# Estimates from a network trained on simulations for known or invented materials (not first-principles results)

Crystal	Space group	Method	Elastic constant (C12) [GPa]
tetragonal Pr2ZrSe5	P-4m2	ML-DFT (r2SCAN)	51
rhombohedral Sc4Be17P2Pt2	R-3m	ML-DFT (r2SCAN)	51
tetragonal Ni4RuAl5	P4/mmm	ML-DFT (r2SCAN)	144
orthorhombic Sc4GeS2	Cmcm	ML-r2SCAN+rVV10	77
monoclinic BaMg4Sc2Ag2Se3S6	P21/m	ML-DFT (r2SCAN)	40
monoclinic ordered CoAlTe0.5Se1.5	C2	ML-r2SCAN+rVV10 and r2SCAN	37
Sr3Pt4Ru7	C2/m	ML-DFT (r2SCAN)	110
rhombohedral V2NiRu	R-3c	ML-DFT (r2SCAN)	188
triclinic Tm4Si3C4	P-1	ML-DFT (r2SCAN)	68
orthorhombic Ca2Mn(PO4)2	Pmn21	ML-r2SCAN+U	52
monoclinic La4NSe2S	P2/m	ML-r2SCAN+rVV10	52
CaLa2Co	R-3m	ML-DFT (r2SCAN)	21